Er2Hf3ZrPt5 in P-3 was studied in ML-DFT (r2SCAN), where its bulk modulus equals 144 GPa.
Within ML-DFT (r2SCAN), amorphous Si47Mg32Ba21 oxynitride with 46% N (remark: a learned potential made the glass) is found to have a static dielectric constant of 11.0.